Surrogate-model predictions

Sc3InN(111)/Cu3Sn(100) interface by ML-predicted r2SCAN+rVV10 → work of separation 2.61 J/m²
InSe(0001) (P6_3/mmc)/Ba2ZnBi2(011) interface by ML-predicted r2SCAN+rVV10 → work of separation 0.41 J/m²
YGe3(010)/Pd20Te7(01-12) interface by ML-predicted r2SCAN+rVV10 → work of separation 2.93 J/m²
ThTe(110)/hexagonal BN(0001) interface by ML-predicted r2SCAN+rVV10 (remark: this method failed a lab check: work of separation) → work of separation 0.42 J/m²
Ag(111)/TiTe2(0001) interface by ML-predicted r2SCAN+rVV10 → work of separation 0.96 J/m²
CaTiO3(001)/CaNb2O6(010) interface by ML-predicted r2SCAN+rVV10 → work of separation 1.33 J/m²
MoN(10-10)/Zr3Si(100) interface by ML-predicted r2SCAN+rVV10 → work of separation 4.04 J/m²
R-3c AlF3(11-20) on R-3m TlSbTe2(0001) by ML-predicted r2SCAN+rVV10 → work of separation 0.25 J/m²
Cu2SnTe3(121)/Ta5Ge3(110) interface by ML-predicted r2SCAN+rVV10 → work of separation 2.48 J/m²
R-3m PdCoO2(01-15) on Pm-3m KMgF3(100) by ML-predicted r2SCAN+rVV10 (remark: this method failed a lab check: work of separation) → work of separation 0.89 J/m²
Au(111) on HfSi2(111) (C49 structure) by ML-predicted r2SCAN+rVV10 (remark: this method has passed no lab check, and failed one on pairs that react) → work of separation 2.29 J/m²
Ti2GaN(0001)/Zr3GeO8(101) interface by ML-predicted r2SCAN+rVV10 (remark: this method failed a lab check: work of separation) → work of separation 3.35 J/m²